These calculated values have been blurred a little, so none is exact

1. ZrSiO4 (space group #141), (F_O + N_O) complex: approximate HSE06 E_b (F_O (q = +1) + N_O (q = -1) -> (F_O–N_O) (q = 0), > 0 is attractive) 0.33 eV
2. InGaZnO4 (space group P2/m), Al on Ga's site next to a vacancy of Ga, an ordered alloy: approximate HSE06 (remark: Al_Ga–v_Ga can rearrange into a lower defect; v_Ga can rearrange into a lower defect) E_b (Al_Ga (q = 0) + V_Ga (q = -3) -> (Al_Ga–V_Ga) (q = -3), > 0 is attractive) 0.35 eV
3. wurtzite ZnO (space group P63mc), Sn on Zn's site next to a vacancy of Zn: approximate HSE06 E_b (Sn_Zn (q = +2) + V_Zn (q = 0) -> (Sn_Zn–V_Zn) (q = +2), > 0 is attractive) 1.13 eV
4. wurtzite AlN (space group P63mc), Li on Al's site next to Sc on Al's site: approximate HSE06 E_b (Li_Al (q = 0) + Sc_Al (q = 0) -> (Li_Al–Sc_Al) (q = 0), > 0 is attractive) 0.19 eV
5. rutile GeO2 (space group #136), (N_O + Si_Ge) complex: approximate HSE06 (remark: N_O–Si_Ge(+5) may not be converged; N_O(+5) can rearrange into a lower defect; N_O(+5) may not be converged; the host may rearrange around N_O(+5)) E_b (N_O (q = +5) + Si_Ge (q = 0) -> (N_O–Si_Ge) (q = +5), > 0 is attractive) 1.79 eV
6. m-ZrO2, (Ga_Zr + Ta_Zr) complex: approximate HSE06 E_b (Ga_Zr (q = 0) + Ta_Zr (q = +1) -> (Ga_Zr–Ta_Zr) (q = +1), > 0 is attractive) -0.04 eV
7. ordered Hf0.5Zr0.5O2 (space group #7), (Al_Hf + W_Hf) complex, long-range-ordered alloy: approximate HSE06 E_b (Al_Hf (q = -1) + W_Hf (q = -1) -> (Al_Hf–W_Hf) (q = -2), > 0 is attractive) 0.05 eV
8. Si, (Ga_Si + Cr_i) complex: approximate HSE06 E_b (neutral pair from neutral constituents, > 0 is attractive) 1.57 eV
9. zinc-blende GaAs (space group F-43m), As on Ga's site next to Mg on Ga's site: approximate HSE06 E_b (As_Ga (q = +1) + Mg_Ga (q = -1) -> (As_Ga–Mg_Ga) (q = 0), > 0 is attractive) 0.4 eV
10. sinoite (Si2N2O), (C_N + V_N) complex: approximate HSE06 (remark: C_N–v_N can rearrange into a lower defect; v_N can rearrange into a lower defect) E_b (Fermi level at the conduction band minimum, > 0 is attractive) -0.78 eV
11. alpha-quartz SiO2 (space group P3221), As on Si's site next to P on Si's site: approximate HSE06 (remark: the host may rearrange around As_Si–P_Si(0)) E_b (As_Si (q = -1) + P_Si (q = +1) -> (As_Si–P_Si) (q = 0), > 0 is attractive) 2.16 eV
12. 4H-SiC, (S_C + V_Si) complex: approximate HSE06 (remark: S_C–v_Si can rearrange into a lower defect; v_Si can rearrange into a lower defect) E_b (Fermi level at the valence band maximum, > 0 is attractive) 1.83 eV